Surrogate-model predictions for known or invented materials (not calculations)

SiWO4 [P21/c], at 300 K | ML-r²SCAN+U | four phonon percent of heat carrying phonons scattering: 4.14
BaSrAs4 [Pm] | ML-r²SCAN+rVV10 | absorption of a small sphere in water (400 to 700 nm): 8.19 μm²/μm³
BeSc2Te4 [Fd-3m] | ML-r2SCAN | minimum lattice thermal conductivity: 0.514 W/(m K)
SbRhO3 [Cc] | ML-r²SCAN+rVV10 and r²SCAN | strongest infrared line: 581 cm-1
Ca11Y11In18Ir4Au4 [Cmmm] | ML-r2SCAN | estimated band gap with spin-orbit coupling: 0.00 eV
SrMgIr [Pnma] | ML-r2SCAN | reflectance (550 nm): 52.4 %
SrAs2TeS8 [R-3] | ML-r2SCAN | electron mass (in the ab plane): 0.63 m_e
RbCrMo2O8 [P-3m1] | ML-r²SCAN+U shifted to the HSE06 gap | refractive index at 589 nm (across c): 1.94